Machine-learning estimates, not calculations

When a complex of W on the Si site and a Cu interstitial defect (W_Si–Cu_i) in HfSiO4 in I41/amd is calculated with surrogate HSE06, the binding energy (positive if they attract) (W_Si(0) + Cu_i(+1) → W_Si–Cu_i(+1)) is 0.69 eV.

We ran ML-HSE06 on a complex of As on the Sn site and a vanadium interstitial defect in alpha-SnO in P4/nmm (remark: shallow levels aren't counted) and found that its transition level above valence band (+2/+1) is 0.59 eV.

When a complex of Cl on the O site and Sr on the Ga site (Cl_O–Sr_Ga) in beta-Ga2O3 in C2/m is calculated with surrogate HSE06 (remark: shallow levels aren't counted), the transition level above valence band (+1/0) is 0.6 eV.

When a complex of La on the Hf site and a K interstitial defect (La_Hf–K_i) in m-HfO2 is calculated with ML-estimated HSE06 (remark: shallow levels aren't counted), the transition level above valence band (+1/0) is 0.59 eV.

When a complex of Te on the C site and a Si-site vacancy (Te_C–V_Si) in beta-SiC is calculated with ML-HSE06 (remark: shallow levels aren't counted), the transition level above valence band (+1/0) is 1.52 eV.

When S on N's site next to Sr on Ga's site in wurtzite GaN in P63mc is calculated with ML-estimated HSE06 (remark: shallow levels aren't counted), the transition level below conduction band (+1/0) is 2.81 eV.

When a complex of Na on the In site and a Cu interstitial defect (Na_In–Cu_i) in bixbyite In2O3 is calculated with ML-HSE06 (remark: shallow levels aren't counted), the transition level above valence band (+2/+1) is 0.04 eV.

When As_i migration in GeO2 in P42/mnm (rutile, charge state -1) is calculated with ML-estimated r²SCAN, the migration barrier is 0.94 eV.